Values estimated by a neural network for real and hypothetical materials.

When BaHBr (001) grown on InAs (110) is calculated with ML-r²SCAN+rVV10 with HSE06 band edges, the valence offset (film less substrate) is -1.42 eV.
We ran ML-r²SCAN+rVV10 with HSE06 band edges on cubic C (100) grown on AgAlTe₂ (103) and found that its valence offset (film less substrate) is -0.78 eV.
We ran ML-r²SCAN+rVV10 with HSE06 band edges on CdTe (110) grown on cubic HfO₂ (110) and found that its valence offset (film less substrate) is 2.31 eV.
We ran ML-r²SCAN+rVV10 with HSE06 band edges on BaHI (001) grown on AlAs (110) and found that its valence offset (film less substrate) is -0.53 eV.